A fitted model's guesses for materials that may not exist (not simulated directly).

1. Cu1 Pd1 Ta1 (space group P-6m2): ML-r²SCAN formation energy -0.15 eV/atom